Throughout this document, values are a machine-learned model's estimates of what the named functional would produce, not calculations or measurements. Some random noise has been added.

The ML-HSE06 capture energy (drop in energy on adding one neutral interstitial to the neutral cluster) for silicon-I containing interstitial platinum attached to the dopant-decorated vacancy InV is 3.7 eV.
When interstitial S next to interstitial Pd in ferroelectric orthorhombic HfO2 is treated with ML-HSE06, the E_b (neutral defects, > 0 is attractive) is 3.71 eV.
Result for substitutional antimony on the Si site placed at the CaGe (CrB type)-on-Si(001) interface (remark: an idealized interface), ML-r2SCAN level, segregation energy (dopant energy at the best interface site minus that inside the semiconductor): -1.9 eV.
For the sequential binding energy (energy with which the preformed neutral cluster holds one further neutral interstitial) of an interstitial niobium atom held at a single InV defect in diamond-cubic Ge (Fd-3m), ML-HSE06 yields about 2.8 eV.
For the Pd–Zn complex (Pd_Ga–Zn_Ga) in zincblende gallium phosphide (F-43m), ML-HSE06 gives the pairing energy for neutral pair from neutral constituents (positive means attraction) as 0.1 eV.
Applied to an interface between CoSi2 and Ge(001) containing antimony at a site normally held by Ge (remark: an idealized interface), ML-r2SCAN gives the interface segregation energy (referenced to the dopant inside the semiconductor, negative if the best interface site attracts it) as -1.1 eV.
ML-r2SCAN+rVV10 puts the interfacial work of separation (both surfaces relaxed, impurity retained by the one that binds it more strongly) for a film of TiN(001) on HfC(001) (rock salt type) with chlorine at an areal density of 9.3 nm^-2 at the interface (remark: this method has passed no lab check, and failed one on pairs that react) at 1.0 J/m2.
For the complex formed by Ti substituting for Si and Te substituting for O in zircon (ZrSiO4), the ML-HSE06 E_bind (energy cost of separating the pair) for neutral pair from neutral constituents is 1.4 eV.
Based on ML-r2SCAN, the relaxed film-substrate work of separation for Tl(0001) bonded to Mo2C(110) (ζ-Fe2N type) with 8.4e14 atoms/cm² of titanium in between (remark: not checked against measurements) is estimated at 2.0 J/m2.
The entry for the complex formed by Co in an interstitial position and Zn in an interstitial position in zincblende gallium antimonide (F-43m, cubic) records the ML-HSE06 binding energy of the complex (neutral defects, positive means attraction) as about 1.8 eV.
Checked the ML-r2SCAN+rVV10 work of adhesion (energy per area to part the interface into relaxed surfaces, leaving the impurity where the energy is lower) for TiN(001) on Ta2C(01-12) (anti-CdI2 type) with 8.8e14 boron atoms per square centimetre where the two meet (remark: this method has passed no lab check, and failed one on pairs that react) and got about 2.6 J/m2.
At the ML-r2SCAN level, the best-site segregation energy for an interstitial chlorine atom placed at the PdIn-on-Ge(001) interface (remark: an idealized interface) is -2.36 eV.
At the ML-HSE06 level, the pairing energy for neutral pair from neutral constituents (isolated defects minus complex) for the Fe_B–Ni_B complex in hexagonal BN is 0.80 eV.
Turning to the Ru_i defect in the interfacial region of a-AlO1.29N0.14/Si(001) (remark: an idealized interface; a learned potential made the glass), the ML-r2SCAN interfacial segregation energy (energy at the preferred interface site, taking the semiconductor interior as zero) amounts to 0.03 eV.
The entry for the Sn(100)-on-SiC(11-20) (4H structure) interface carrying chlorine at a coverage of 2/3 ML (remark: not checked against measurements) records the ML-r2SCAN relaxed separation work as 0.8 J/m2.
The ML-r2SCAN data give the relaxed adhesion energy (work per area to split the interface, minimized over which surface keeps the impurity) for Ni(001) on SrO-terminated SrTiO3(001) (cubic perovskite type) with an amount of nitrogen equivalent to 0.23 ML where the two meet (remark: not checked against measurements) as 0.6 J/m2.
